Compound  Space group  Functional  Sunlight absorbed by an opaque piece [%]
Fe2Cu2Pr  I4/mmm  ML-r2SCAN  39.3
Pd4Mg8La  P4_12_12  ML-r2SCAN  28.1
U3Sc2S9F6  P4/nmm  ML-r2SCAN+rVV10  72.2
Au5NiLa6  Fm-3m  ML-r2SCAN  38.6
Ni6Al3Mn8Y12Ge4  C2/m  ML-r2SCAN  45.8
PuDyGe2  Pmmm  ML-r2SCAN  48.9
Ti2MgS4  R-3m  ML-r2SCAN  72.1
Rh6Ba2O  P-3c1  ML-r2SCAN  39.2
In2ZnPd5  Pbam  ML-r2SCAN  33.6
ThScN2  Cm  ML-r2SCAN  56.8
SbS2  P63/mmc  ML-r2SCAN+rVV10  66.3
Ge3Ni5  P4/mmm  ML-r2SCAN  40.4
GaAg2Ca5  I4/mcm  ML-r2SCAN  31.2
Ba6Ag3Sb2As9  P4/mmm  ML-r2SCAN+rVV10  54.4
AlIr4La2Ge3  P-4m2  ML-r2SCAN  46.2
Zn2PdAg3Sc3  P-62m  ML-r2SCAN  37.8
TiZrC  C2/m  ML-r2SCAN  49.8
Ir5La4Ca  P4/mmm  ML-r2SCAN  40.1
ZrY2Te4  C2/m  ML-r2SCAN+rVV10  65.3
Al15Zr5Ge2C  P4/m  ML-r2SCAN  40.2
PdTlCu3  P6_3mc  ML-r2SCAN  29.7
Ga3RhSc8  P6_3mc  ML-r2SCAN  44.9
Mo3Cu3V3AlMg12  P-4m2  ML-r2SCAN  38.6
Mo2Lu2C3  C2/m  ML-r2SCAN  49.9